Rough figures, taken from calculations and perturbed at random

[approximate HSE06] bixbyite In2O3, Sn substituting for In next to N occupying one O site: energy gain upon N_O(+1) + Sn_In(+1) → N_O–Sn_In(+2) = -0.59 eV
[approximate r2SCAN] SiC [F-43m], Ga migration by the vacancy mechanism, 3C, on Si's site, paired with a vacancy of Si, charge -2, unpaired electrons: 3 (remark: The lowest form has the vacancy as far from the guest as the definition allows, so they may repel, and be kept together only by the definition; If the spin changes on the way, to 1 unpaired electrons, the barrier in r2SCAN could be as low as 3.69 eV; If the spin changes on the way, to 1 unpaired electrons, the barrier in HSE06 could be as low as 3.60 eV): migration enthalpy (in all three dimensions) = 3.36 eV